Estimates from a network trained on simulations for materials that may not exist (not calculations):

We ran ML-r²SCAN+rVV10 with HSE06 band edges on P4/mbm Nb3Si2(110) on Pnma GeSe(001) (remark: this method failed a lab check) and found that its n-SBH is 0.83 eV.

We ran ML-r²SCAN+rVV10 on CsCdH3S8 in P3m1 and found that its bulk modulus B is 15.3 GPa.

We ran ML-r²SCAN+rVV10 on monolayer Bi2Se3 on Ag(110) and found that its rigid work of separation is 0.84 J/m^2.

We ran ML-r²SCAN on Hf2SiO6 in P-1 and found that its predicted band-gap energy is 5.11 eV.

We ran ML-r²SCAN+rVV10 on Sc(0001)/monolayer Bi2Se3 and found that its rigid work of separation is 5.70 J/m^2.

We ran ML-r²SCAN+rVV10 on C4H5P5O2 in Pcca and found that its conduction-band effective mass is 2.17 m₀.

When the junction between KxNa1−xTaO3 (x = 0.5) and KTaO3 grown on CaZrO3(001) is calculated with an ML model of a dielectric-dependent hybrid with spin–orbit coupling (remark: this method failed a lab check), the valence-band edge of K0.5Na0.5TaO3 above that of KTaO3 is 0.01 eV.

We ran ML-r²SCAN with HSE06's shift on amorphous Al72Ga28 oxide (remark: a learned potential made the glass; this method failed a lab check) and found that its predicted Tauc optical gap is 4.50 eV.

We ran ML-r²SCAN+U on Mn2LaTaO6 in R3 (remark: without LO-TO splitting) and found that its highest optical phonon frequency at Γ is 759 cm^-1.

We ran ML-r²SCAN+rVV10 with HSE06 band edges on BaAl2O4(0001)/BaAgSb(11-20) and found that its valence-band edge of BaAl2O4 above that of BaAgSb is -4.16 eV.

We ran ML-r²SCAN on a (211) slab of Pd4In3Sn in Im-3m and found that its specific surface energy is 0.90 J/m^2.

When Ti3SiC2/diamond(111) is calculated with ML-r²SCAN, the specific interfacial energy is 0.71 J/m^2.

When AgHgSeF in Pmma is calculated with ML-r²SCAN, the E_f is -0.72 eV per atom.

When the junction between InxGa1−xAs (x = 0.5) and In0.875Ga0.125As0.3125P0.6875 grown on GaAs(001) is calculated with ML-HSE06 with spin–orbit coupling (remark: this method failed a lab check), the valence-band edge of In0.5Ga0.5As above that of In0.875Ga0.125As0.3125P0.6875 is 0.28 eV.

We ran ML-r²SCAN on Y(IO3)3 in Cc and found that its E_f is -1.03 eV per atom.

We ran ML-r²SCAN+rVV10 on Bi(01-12)/monolayer MoTe2 and found that its rigid work of separation is 0.36 J/m^2.

When RbCrH2F6 in C2/c is calculated with ML-HSE, the predicted band-gap energy is 5.59 eV.

We ran ML-r²SCAN with HSE06 band edges on Al on Zn's site in Cu2ZnSiS4 in I-42m (remark: further charges may be stable) and found that its (0/-) defect level above the top of the valence band is 2.43 eV.

We ran ML-r²SCAN+rVV10 on a (100) slab of Ra3ZnTe4 in Pnma and found that its specific surface energy is 0.46 J/m^2.

We ran ML-r²SCAN on Al7V3Sn3O24 in P21 and found that its valence-band hole effective mass is 5.8 m₀.

We ran ML-DD-RSH-CAM with spin-orbit coupling on Ga2SiO5 in Pnma and found that its predicted band-gap energy is 7.41 eV.

When a (112) slab of Ba2Ga4AlGe3 in P-4m2 is calculated with ML-RPBE, the H adsorption energy (RPBE) is -0.14 eV.

We ran ML-r²SCAN+rVV10 with HSE06 band edges on Ta2N(10-10) on a NdOCl(001) substrate (remark: this method failed a lab check; 4f levels left out) and found that its n-SBH is 1.50 eV.

We ran ML-r²SCAN on SrGaPS in P63mc and found that its valence-band hole effective mass is 0.61 m₀.